Estimates, from a fitted model

# ML-estimated E_g [eV]; ML-estimated bulk modulus [GPa]; ML-estimated formation energy [eV/atom]
TiCu$_3$Te$_4$ is 0.83, 36.4, -0.41
ZnSe$_{0.75}$O$_{0.25}$ (P6$_3$mc) is 2.36, 77, -1.05
Mg2Zn6IBr3N4 is 3.26, 65, -0.82
VNiTmO$_5$ (Pna2$_1$) is 2.09, 131, -2.67
Ge$_{0.63}$Pb$_{0.37}$S is 1.35, 39.6, -0.45
AgIn$_{4.9}$Ga$_{0.1}$Te$_8$ is 0.69, 28.5, -0.37
NdKO0.12Se3.88 is 1.71, 34.5, -1.36
Cs$_2$Sn(AsSe$_3$)$_2$ (P2$_1$/c) is 1.52, 16.9, -0.65
NaScSe2S6 is 2.01, 21.9, -0.78
EuCdGa6Ge4Se7 is 1.47, 43.5, -0.72
Hg$_3$PIO$_4$ is 2.82, 47.9, -1.24
BiAs$_{0.95}$P$_{0.05}$O$_4$ is 3.54, 110, -1.46
Li$_{0.5}$Sn$_{0.8}$Ge$_{0.2}$Pb$_{1.75}$S$_4$ is 1.68, 34.8, -0.60
Mg$_{0.17}$Mn$_{0.03}$Ni$_{0.2}$Co$_{0.2}$Cu$_{0.2}$Zn$_{0.2}$O is 2.10, 141, -1.59
Zn$_{0.96}$Mg$_{0.04}$Te is 2.32, 49.6, -0.62
BaSmCuO$_3$ is 2.96, 90, -2.73
SiC0.7Ge0.3 is 2.03, 167, -0.14
Bi0.9Dy0.1VO4 is 2.66, 80, -2.06
CNb$_3$(SbO$_3$)$_4$ is 2.51, 49.9, -1.98
Sr$_{1.99}$Na$_{0.01}$MgMoO$_6$ is 2.67, 136, -2.89
SrBi2Te4 is 0.33, 35.9, -0.63
Br$_7$C$_2$CoSr$_6$ is 1.50, 30.7, -1.68
Sb3I0.3Cl0.7O4 is 2.84, 30.1, -1.36
Zn4PrAl3O10 is 4.20, 144, -2.75